Estimates from a network trained on simulations (not first-principles results)

ML-r²SCAN predicts that Pd5AuAs (space group P4/mmm, tetragonal) has a plasma frequency of 5.1 eV.
ML-r²SCAN gives WRe3 (space group P42/mmc) a plasma frequency of 5.3 eV.
ML-r²SCAN gives Y2Zr3Zn2Co (space group P4/mmm, tetragonal) a plasma frequency of 2.8 eV.
ML-r²SCAN predicts that La2Fe6SiBPd10 (space group R3m, rhombohedral) has a plasma frequency of 2.5 eV.
ML-r²SCAN gives NAl2 (space group Cmcm, orthorhombic) a plasma frequency of 4.7 eV.
ML-r²SCAN predicts that La12ScGaCu2Ir2 (space group P21/m) has a plasma frequency of 1.7 eV.
ML-r²SCAN gives NaCa6ThAu8 (space group P4/mmm) a plasma frequency of 5.1 eV.
ML-r²SCAN gives ZnGa8Ni3Ru6C3 (space group P4/mmm, tetragonal) a plasma frequency of 3.5 eV.
ML-r²SCAN predicts that ScPt4Al (space group P4/mmm, tetragonal) has a plasma frequency of 5.6 eV.
ML-r²SCAN gives Y8Hf4Cu5Ge8Rh15 (space group Cm, monoclinic) a plasma frequency of 2.5 eV.
ML-r²SCAN gives Ba3Os7In2 (space group R-3m, rhombohedral) a plasma energy in r2SCAN of 2.7 eV.
ML-r²SCAN predicts that Nb14SrAs (space group Cmmm, orthorhombic) has a plasma frequency of 4.1 eV.
ML-r²SCAN gives LaPd4Ge (space group Cmmm) a plasma frequency of 4.5 eV.
ML-r²SCAN gives Pd8CuMg2 (space group Immm, orthorhombic) a plasma frequency of 4.1 eV.
ML-r²SCAN predicts that ordered CaTa0.5Nb0.5N2 (space group P-31m, trigonal) has a plasma frequency of 4.3 eV.
ML-r²SCAN gives Nb3Pd4Si4 (space group Immm, orthorhombic) a plasma frequency of 2.6 eV.